# ML estimates for possibly hypothetical materials (not calculations)

When a-Hf$_{21.8}$Zr$_{10.3}$Si$_{6.1}$O$_{32.8}$N$_{29.1}$ is calculated with ML-r2SCAN+rVV10 (remark: a learned potential made the glass), the formation energy is -2.62 eV/atom.

We ran ML-DFT-HSE06 on a-Sr-Al-Si-O (cation ratio Sr:Al:Si = 37:32:31) (remark: a learned potential made the glass) and found that its predicted gap with tail states is 5.21 eV.

We ran ML-DFT-r2SCAN on Er$_{5}$Pt$_{2}$Nb in R$\bar{3}$m, no. 166 and found that its plasma frequency is 2.63 eV.

We ran ML-r2SCAN+rVV10 on a-Si$_{27.5}$Mg$_{11.8}$O$_{48.6}$N$_{12.1}$ (remark: a learned potential made the glass) and found that its Young's modulus is 110 GPa.

We ran ML-r2SCAN+rVV10 on cubic ZnTe (110) grown on tetragonal Bi$_{2}$OS$_{2}$ (001) (remark: this method failed a lab check) and found that its work of separation is 0.26 J/m².

We ran ML-DFT-r2SCAN on Nb5Si3 on Ge(001) and found that its interface energy is 1.26 J/m².

When TaPt$_{2}$/Ge (110) is calculated with ML-DFT-r2SCAN, the interface energy is 0.79 J/m².

We ran ML-DFT-r2SCAN on the (111) facet of Y$_{4}$IrTe$_{3}$ in Cmmm, no. 65 and found that its surface energy is 0.65 J/m2.